Rough figures, taken from calculations and perturbed at random

With approximate HSE06, we obtain for a vacancy of O next to a vacancy of Zn in wurtzite ZnO (space group P63mc) a transition level above valence band (+2/+1) of -0.33 eV.
Calculations on a complex of substitutional Si on the C site and Mg substituting for Si at nearest-neighbour separation in 4H-SiC with approximate HSE06 (remark: Mg_Si–Si_C(+4) may not be converged) yield a thermodynamic charge transition level (+4/+3) from the valence band of 0.8 eV.
With approximate HSE06, we obtain for beryllium replacing a boron atom next to a V_B vacancy in cubic BN (remark: Be_B–v_B(-4) may not be converged; Be_B–v_B can rearrange into a lower defect; v_B(-3) may not be converged) a binding energy associated with Be_B(-1) + v_B(-3) → Be_B–v_B(-4) of -2.55 eV.
With approximate HSE06, we obtain for Ti on the Hf site next to interstitial O in polar orthorhombic HfO2 (remark: Ti_Hf–O_i(-6) may not be converged) a -4/-6 level, VBM-referenced of 5.75 eV.
With approximate HSE06, we obtain for Be on the Al site paired with substitutional Ga on the Al sublattice in wurtzite AlN a binding energy (positive if they attract) (Fermi level at mid-gap) of 0.16 eV.
Calculations on the O_N-O_i pair in β-Si3N4 with approximate HSE06 (remark: the host may rearrange around O_i(-2)) yield a complex binding energy with E_F at mid-gap of 3.48 eV.
Calculations on interstitial Ga atoms in charge state +3 in zinc-blende ZnSe with approximate HSE06 yield a migration barrier (in all three dimensions) of 2.08 eV.
With approximate HSE06, we obtain for substitutional F on the O sublattice next to N on the O site in rutile GeO2 (remark: F_O–N_O(+4) may not be converged) a transition level above valence band (+4/+1) of -0.19 eV.
Calculations on a complex of substitutional C on the O sublattice and Y at an Al site in α-Al2O3 (space group R-3c) with approximate HSE06 yield a E_B (neutral) of 0.61 eV.
Calculations on Sr on Zr's site next to Sr on Zr's site in monoclinic ZrO2 (space group P21/c) with approximate HSE06 (remark: the host may rearrange around Sr_Zr–Sr_Zr(0); the host may rearrange around Sr_Zr(0)) yield a complex binding energy for total charge 0 of 1.42 eV.
With approximate HSE06, we obtain for migration of interstitial Cu in HfZrO4 (space group Pc) (ordered ferroelectric, charge +2, unpaired electrons: 1) a kinetic barrier to long-range diffusion (along [1 0 0]) of 1.88 eV.
Calculations on a complex of one Mn atom in place of a host Ga atom and the C-on-N substitution at nearest-neighbour separation in wurtzite GaN with approximate HSE06 yield a binding energy (positive if they attract) (C_N(0) + Mn_Ga(+1) → C_N–Mn_Ga(+1)) of 1.84 eV.
Calculations on Mg on Si's site next to interstitial Li in α-quartz SiO2 with approximate HSE06 (remark: the host may rearrange around Mg_Si–Li_i(+2); the host may rearrange around Mg_Si(+1); a lower state of Mg_Si(+1) may be missing) yield a binding energy (positive if they attract) (Mg_Si(+1) + Li_i(+1) → Mg_Si–Li_i(+2)) of 0.1 eV.
With approximate HSE06, we obtain for the C_O-F_O complex in bixbyite In2O3 an energy lowering upon pairing, C_O(+2) + F_O(+1) → C_O–F_O(+3) of -0.24 eV.
With approximate HSE06, we obtain for Si on In's site next to a vacancy of In in In0.5Ga0.5As, with In and Ga in alternate (001) planes (the real alloy is mostly random) a (0/-1) level measured from the valence band maximum of 0.29 eV.
Calculations on B at a Ga site next to a S_As substitution in zinc-blende GaAs with approximate HSE06 yield a binding energy, neutral complex from neutral partners of 0.01 eV.
With approximate HSE06, we obtain for a Fe atom occupying a Ga site next to a Li atom at an interstitial site in monoclinic Ga2O3 a binding energy (positive if they attract) (Fe_Ga(-1) + Li_i(+1) → Fe_Ga–Li_i(0)) of 0.57 eV.
With approximate HSE06, we obtain for B on Si's site next to a vacancy of O in hafnon, HfSiO4 (remark: B_Si–v_O(-5) has rearranged away from the named sites; some electrons of B_Si–v_O(-5) may be the host's own; B_Si–v_O(-5) may not be converged; some electrons of v_O(-3) may be the host's own) an equilibrium binding energy at the conduction band's bottom of -0.82 eV.
Calculations on germanium in place of one lanthanum atom paired with a hydrogen interstitial in hexagonal La2O3 (space group P-3m1) with approximate HSE06 (remark: the host may rearrange around Ge_La–H_i(0); the host may rearrange around Ge_La–H_i(-2)) yield a 0/-2 level, VBM-referenced of 3.38 eV.
Calculations on interstitial Hf atoms in charge state +2 in zinc-blende ZnTe with approximate HSE06 yield a kinetic barrier to long-range diffusion (in all three dimensions) of 0.88 eV.
Calculations on Bi on Si's site next to interstitial C in diamond cubic Si with approximate HSE06 (remark: the host may rearrange around Bi_Si–C_i(0)) yield an energy of the +1/0 transition above the valence band top of 0.29 eV.
Calculations on W(Ti) diffusing via V(Ti), q = -2 in TiO2 (anatase) with approximate HSE06 yield a migration energy (along [1 0 0]) of 3.33 eV.
With approximate HSE06, we obtain for N on Se's site next to Ta on W's site in bulk 2H-WSe2 a binding energy (Fermi level at the valence band's top) of 0.21 eV.
Calculations on the nearest-neighbour configuration of the In_Sn substitutional defect and In on the Sn sublattice in rutile SnO2 with approximate HSE06 yield a ε(+1/0) above the valence band maximum of -0.05 eV.
With approximate HSE06, we obtain for interstitial As diffusion in InGaZnO4 (space group P2/m) (ordered crystalline, charge +3) a migration energy (along [0 1 0]) of 1.23 eV.
Calculations on a complex of the N-on-S substitution and the C-on-S substitution at nearest-neighbour separation in tungstenite (WS2) (space group P63/mmc) with approximate HSE06 yield a binding energy when E_F lies at the valence band's top of 0.64 eV.
Calculations on a vacancy left by a missing O atom immediately neighbouring one H atom in an interstitial position in sinoite (Si2N2O) with approximate HSE06 (remark: the atom fills the vacancy) yield a binding energy for v_O(0) + H_i(+1) → v_O–H_i(+1) of 0.9 eV.